ML estimates for possibly hypothetical materials (not first-principles results)

crystal  space group  system  theory  remark  result
Al2Mo3O12  Pbcn  Nb on Mo's site  ML-r²SCAN with HSE06 band edges  further charges may be stable  (0/-) level relative to the valence band maximum 1.66 eV
CaAl6Tl4O12  C2/m  -  ML-r²SCAN  -  E_f -2.63 eV per atom
BaPd(10-12)  P63/mmc  -  ML-r²SCAN  -  E_ads(Cl) from r2SCAN -2.85 eV
La4AlTe2(1 3 0)  Cmcm  -  ML-RPBE  -  N adsorption energy (RPBE) -2.29 eV